Estimated by a model fitted to DFT

According to ML-predicted r²SCAN+rVV10, the V3B2(201)/KN3(112) interface (remark: this method failed a lab check: work of separation) has an ideal work of separation (W_sep) of 1 J/m². At the ML-predicted r²SCAN+rVV10 level, the LaGa2(0001)/TaTe2(20-1) interface shows an ideal work of separation (W_sep) of 1.8 J/m². According to ML-predicted r²SCAN+rVV10, the Ni(111)/ZnO(0001)A interface (remark: this method failed a lab check: work of separation) has an ideal work of separation (W_sep) of 2.4 J/m². At the ML-predicted r²SCAN+rVV10 level, the Pt2Te3(0001)/IrSi(011) interface shows an ideal work of separation (W_sep) of 1 J/m². According to ML-predicted r²SCAN+rVV10, the Zr2Ni(110)/SnS(100) interface (remark: this method failed a lab check: work of separation) has an ideal work of separation (W_sep) of 2.4 J/m². At the ML-predicted r²SCAN+rVV10 level, the NiSi2(111)/NiSb(10-10) interface shows an ideal work of separation (W_sep) of 1.3 J/m². At the ML-predicted r²SCAN+rVV10 level, the NbAu2(10-10)/Bi2Se3(0001) interface (remark: this method failed a lab check: work of separation) shows an ideal work of separation (W_sep) of 2 J/m². According to ML-predicted r²SCAN+rVV10, the Ti3SiC2(0001)/XeF2(101) interface (remark: this method failed a lab check: work of separation) has an ideal work of separation (W_sep) of 6.5 J/m².